crystal	method	remark	electron injection barrier [eV]
amorphous In0.6Si0.4O1.24N0.31 on 4H-SiC	ML-r²SCAN with hybrid band edges	a learned potential made the glass; this method failed a lab check	-1.3
B0.7Si0.3O1.65 on top of GaN	ML-r²SCAN with hybrid band edges	a learned potential made the glass; this method failed a lab check	4.6
HfN0.52O1.22 on top of 4H-SiC	ML-r²SCAN with hybrid band edges	a learned potential made the glass; this method failed a lab check	0.2
amorphous Sc1O0.91Zn0.39 on InGaSb2	ML-r²SCAN with hybrid band edges	a learned potential made the glass; this method failed a lab check	2.2
Sr0.8Ti0.2O1.2 on top of InGaAs2	ML-r²SCAN with hybrid band edges	a learned potential made the glass; this method failed a lab check	2.4
Al0.5La0.5O0.33N0.78 on top of 4H-SiC	ML-r²SCAN with hybrid band edges	a learned potential made the glass; this method failed a lab check	-0.1
La0.8Al0.2O1.5 on top of Ge	ML-r²SCAN with hybrid band edges	a learned potential made the glass; this method failed a lab check	2.9
Nb0.9Al0.1O2.4 on top of InGaP2	ML-r²SCAN with hybrid band edges	a learned potential made the glass; this method failed a lab check	0.7
Si0.9B0.1O1.19N0.51 on top of GaN	ML-r²SCAN with hybrid band edges	a learned potential made the glass; this method failed a lab check	3.6
Ga0.5Ge0.5O1.5N0.17 on top of Si	ML-r²SCAN with hybrid band edges	a learned potential made the glass; this method failed a lab check	-0.2
Tb0.9P0.1O2.05 on top of GaN	ML-r²SCAN with hybrid band edges	a learned potential made the glass; this method failed a lab check; 4f levels left out	2.1
Si2La2O7 on top of GaN	ML-r²SCAN with hybrid band edges	a learned potential made the glass; this method failed a lab check	2.8
Dy0.8Ta0.2O1.7 on top of GaN	ML-r²SCAN with hybrid band edges	a learned potential made the glass; this method failed a lab check; 4f levels left out	1.6
amorphous Ga0.6Er0.4O1.5 on InP	ML-r²SCAN with hybrid band edges, after melting in r²SCAN	this method failed a lab check; 4f levels left out	1.4
Ho0.6Al0.4O1.5 on top of 4H-SiC	ML-r²SCAN with hybrid band edges	a learned potential made the glass; this method failed a lab check; 4f levels left out	0.5
amorphous Sc0.9Hf0.1O1.55 on monolayer MoTe2	ML-r²SCAN with hybrid band edges	a learned potential made the glass; this method failed a lab check	2.3
Ta2O5 on top of GaP	ML-r²SCAN with hybrid band edges	a learned potential made the glass; this method failed a lab check	0.6
amorphous P0.7Ta0.3O2.5 on Ge	ML-r²SCAN with hybrid band edges	a learned potential made the glass; this method failed a lab check	2.7
LaN0.39O0.91 on top of Ge7Sn	ML-r²SCAN with hybrid band edges	a learned potential made the glass; this method failed a lab check	1.8
AlPO3 on top of GaN	ML-r²SCAN with hybrid band edges	a learned potential made the glass; this method failed a lab check	4.1
amorphous Si0.6Hf0.4O1.45N0.36 on monolayer WS2	ML-r²SCAN with hybrid band edges	a learned potential made the glass; this method failed a lab check	1.9
In0.5Sc0.5O1.29N0.14 on top of 4H-SiC	ML-r²SCAN with hybrid band edges	a learned potential made the glass; this method failed a lab check	-1.4
LuN0.14O1.29 on top of GaN	ML-r²SCAN with hybrid band edges	a learned potential made the glass; this method failed a lab check	1.2
SnO on top of Ge	ML-r²SCAN with hybrid band edges	a learned potential made the glass; this method failed a lab check	1.5